Surrogate-model predictions

Q: What does ML-estimated r²SCAN+rVV10 give for the Ir (111)/MnP-structured NiSi (210) interface (remark: this method has passed no lab check, and failed one on pairs that react)?
A: The work of separation is 4.1 J/m².

Task: estimate the ML-estimated r²SCAN+rVV10 result for a hexagonal CdS (11-20)/ε-GaSe (0001) stack.
Answer: work of separation 0.24 J/m²

Q: What does ML-estimated r²SCAN+rVV10 give for P-421m AgYTe2(001) on P41212 SiO2(001)?
A: The work of separation is 1.56 J/m².

Task: estimate the ML-estimated r²SCAN+rVV10 result for a L10 NbIr (110)/tetragonal MoSi2 (101) stack.
Answer: work of separation 4.84 J/m²

Q: What does ML-estimated r²SCAN+rVV10 give for a tetragonal Y2BiO2 (001)/cubic LaPb3 (110) stack?
A: The work of separation is 1.86 J/m².

Q: What does ML-estimated r²SCAN+rVV10 give for a fcc Pd (100)/cubic Si (111) stack (remark: this method failed a lab check: work of separation)?
A: The work of separation is 4.07 J/m².

Q: What does ML-estimated r²SCAN+rVV10 give for a monoclinic TaSe3 (001)/orthorhombic AuSn4 (110) stack?
A: The work of separation is 0.55 J/m².

Task: estimate the ML-estimated r²SCAN+rVV10 result for an orthorhombic Ni2Ge (101)/hexagonal YB2 (11-20) stack.
Answer: work of separation 3.11 J/m²

Task: estimate the ML-estimated r²SCAN+rVV10 result for Pm-3m FeRh(100) on P6/mmm YCu5(10-10).
Answer: work of separation 3.45 J/m²

Task: estimate the ML-estimated r²SCAN+rVV10 result for Fm-3m HfC(100) on Pm-3m Na3OCl(100) (remark: this method failed a lab check: work of separation).
Answer: work of separation 1.88 J/m²

Task: estimate the ML-estimated r²SCAN+rVV10 result for a fcc Rh (100)/β-Ta2N (0001) stack.
Answer: work of separation 6.99 J/m²

Q: What does ML-estimated r²SCAN+rVV10 give for a hexagonal Nb3Te4 (10-10)/fcc Ag (100) stack?
A: The work of separation is 1.31 J/m².

Task: estimate the ML-estimated r²SCAN+rVV10 result for Li(110) on B-ended W2B(001) (CuAl2 structure) (remark: this method has passed no lab check, and failed one on pairs that react).
Answer: work of separation 2.49 J/m²

Q: What does ML-estimated r²SCAN+rVV10 give for the Cr (110)/thortveitite-structured Y2Si2O7 (111) interface (remark: this method failed a lab check: a work of adhesion's change between two substrates)?
A: The work of separation is 1.58 J/m².

Task: estimate the ML-estimated r²SCAN+rVV10 result for P63/mmc Ti2GaC(0001) on F-43m ZnS(100) (remark: this method failed a lab check: work of separation).
Answer: work of separation 3.02 J/m²

Task: estimate the ML-estimated r²SCAN+rVV10 result for a bcc Na (110)/rhombohedral GaF3 (01-12) stack (remark: this method failed a lab check: work of separation).
Answer: work of separation 1.82 J/m²

Q: What does ML-estimated r²SCAN+rVV10 give for the Y (0001)/wurtzite-structured AlN (11−20) interface (remark: this method failed its lab check)?
A: The work of separation is 2.38 J/m².

Task: estimate the ML-estimated r²SCAN+rVV10 result for a cubic AuZn (110)/monoclinic YTaO4 (001) stack (remark: this method failed a lab check: work of separation).
Answer: work of separation 0.84 J/m²

Task: estimate the ML-estimated r²SCAN+rVV10 result for a rock-salt TbTe (100)/ε-Cu15Si4 (100) stack.
Answer: work of separation 1.56 J/m²

Task: estimate the ML-estimated r²SCAN+rVV10 result for P4/mmm TaRu(110) on Fd-3m LaMg2(100).
Answer: work of separation 2.74 J/m²

Q: What does ML-estimated r²SCAN+rVV10 give for Pm-3m ScPt(111) on F-43m InP(110) (remark: this method failed a lab check: work of separation)?
A: The work of separation is 1.93 J/m².

Task: estimate the ML-estimated r²SCAN+rVV10 result for a hexagonal Pm (0001)/rhombohedral Sb2Te2Se (0001) stack (remark: this method failed a lab check: work of separation).
Answer: work of separation 1.8 J/m²

Q: What does ML-estimated r²SCAN+rVV10 give for a hexagonal NiSb (10-10)/perovskite GdGaO3 (100) stack (remark: this method failed a lab check: work of separation)?
A: The work of separation is 0.77 J/m².

Task: estimate the ML-estimated r²SCAN+rVV10 result for a tetragonal MnGa (001)/C15 YPt2 (111) stack.
Answer: work of separation 3.74 J/m²